# Machine-learning estimates for possibly hypothetical materials (not first-principles results)

ML-r2SCAN+rVV10 predicts that cubic HfSb [Fm-3m] has a formation energy of -0.40 eV/atom. an ML model of a dielectric-dependent hybrid with spin–orbit coupling predicts that the junction between BaxSr1−xTiO3 (x = 0.5) and PbTiO3, strained to LaScO3 (001) (remark: this method failed a lab check) has a conduction band offset Ec(PbTiO3) − Ec(Ba0.5Sr0.5TiO3) of -0.06 eV.